Estimates, from a fitted model

Columns: ML-estimated fundamental gap [eV]; ML-estimated Young's modulus [GPa]; ML-estimated thermal conductivity [W m⁻¹ K⁻¹]
Cd12Ge17B7.2Fe0.8O58: 3.9 125 2.9
Bi4 Cd1 S9 Sr2: 1.2 59 0.63
Al1 As1 Se1 Sn1: 1.0 51 4.7
Tl0.4Cs1.6In2Cl6: 3.1 20.7 0.43
Si0.93Ge0.07 [Ia-3]: 0.63 146 17
TlZn2BrO6: 3.4 60 1.3
RbSrVO4: 3.8 62 1.8
Lu0.03Zr3Sc1.97O9 [P21/c]: 5.0 244 3.3
W0.8Nb0.2O2.941: 3.0 129 3.2
ZnSiN1.95F0.05: 4.5 285 14
As0.8FeP0.2S: 0.15 275 9
Tb0.85Lu0.15N: 1.4 284 5.3
Cd0.61Hg0.39O: 2.1 50.1 4.3
As2 La1 N3: 2.3 128 4.4
O6 Pb1 W2 [R-3m]: 1.7 178 13
Al2 As3 In1: 1.9 93 8.0